Estimates for ideal, clean interfaces

ML-r2SCAN+rVV10 run on P4/mmm PdHg(110) on P63/mmc RhTe(10-11) finished: work of separation = 1.77 J/m²
ML-r2SCAN+rVV10 run on tetragonal NbTe4 (111) with a hexagonal NbAu2 (10-10) overlayer finished: work of separation = 2.88 J/m²
ML-r2SCAN+rVV10 run on P-6m2 WC(10-10) on R-3m AgScO2(01-12) (remark: this method failed a lab check: work of separation) finished: work of separation = 1.29 J/m²
ML-r2SCAN+rVV10 run on tetragonal BaHfN2 (001) with a NaCl-type ThSe (100) overlayer (remark: this method failed a lab check: work of separation) finished: work of separation = 1.21 J/m²
ML-r2SCAN+rVV10 run on P4132 Nb3Al2C(100) on I4/m Ti5Se4(100) finished: work of separation = 1.65 J/m²
ML-r2SCAN+rVV10 run on rhombohedral NiS (11-20) with a rhombohedral Ti5Al2C3 (0001) overlayer finished: work of separation = 4.1 J/m²
ML-r2SCAN+rVV10 run on orthorhombic Sr2Ge (100) with an orthorhombic Ti9Se2 (010) overlayer (remark: this method failed a lab check: work of separation) finished: work of separation = 1.13 J/m²
ML-r2SCAN+rVV10 run on Fm-3m Rb2O(111) on P63/mmc MoTe2(0001) finished: work of separation = 0.33 J/m²
ML-r2SCAN+rVV10 run on Zn(0001) on Sc-ended ScB2(0001) (aluminium diboride structure) (remark: this method has passed no lab check, and failed one on pairs that react) finished: work of separation = 2.42 J/m²
ML-r2SCAN+rVV10 run on orthorhombic TlI (001) with an antiperovskite Ti3InN (100) overlayer (remark: this method failed a lab check: work of separation) finished: work of separation = 1.01 J/m²
ML-r2SCAN+rVV10 run on interface between W (110) and rock salt-structured KBr (001) (remark: this method failed a lab check: a work of adhesion's change between two substrates) finished: work of separation = 0.52 J/m²
ML-r2SCAN+rVV10 run on cubic C (110) with a bcc Na (110) overlayer (remark: this method failed a lab check: work of separation) finished: work of separation = 1.59 J/m²